Calculated results with some random noise added

Calculations on Si on the Ga site complexed with a vacancy on the Ga sublattice in beta-gallia [C2/m] with approximate HSE06 (remark: Si_Ga–v_Ga can rearrange into a lower defect; v_Ga can rearrange into a lower defect) yield a binding energy (positive if they attract) (between neutral defects) of 2.68 eV.